Estimated by a model fitted to DFT

| compound | method | remark | work of separation [J/m2] |
|---|---|---|---|
| Na2PtO2(011) on top of TlI(010) | ML-r²SCAN+rVV10 | - | 0.64 |
| Ta(110) on top of Zr5Si3(10-11) | ML-r²SCAN+rVV10 | - | 3.71 |
| Fm-3m Ag(110) on R-3m KPrO2(0001) | ML-r²SCAN+rVV10 | this method failed a lab check: work of separation | 0.45 |
| Ti3Se4(10-10) on top of Sr2Nb2O7(010) | ML-r²SCAN+rVV10 | this method failed a lab check: work of separation | 1.25 |
| NiMnSb(100) on top of GaAs(110) | ML-r²SCAN+rVV10 | this method failed a lab check: work of separation | 1.82 |
| Ti6O(0001) on top of hexagonal Co(0001) | ML-r²SCAN+rVV10 | - | 5.2 |
| TaSb2(20-1) on top of BaPd(010) | ML-r²SCAN+rVV10 | - | 1.31 |
| LuMg(110) on top of Pt(111) | ML-r²SCAN+rVV10 | - | 4.97 |
| HoMg(110) on top of TiAl(110) | ML-r²SCAN+rVV10 | - | 2.33 |
| Ni3Sn4(20-1) on top of MgI2(0001) | ML-r²SCAN+rVV10 | this method failed a lab check: work of separation | 0.27 |
| P6/mmm NbB2(10-11) on Fm-3m BaF2(110) | ML-r²SCAN+rVV10 | this method failed a lab check: work of separation | 0.87 |
| P6/mmm MgB2(10-11) on Pnnm PtGe2(010) | ML-r²SCAN+rVV10 | - | 1.91 |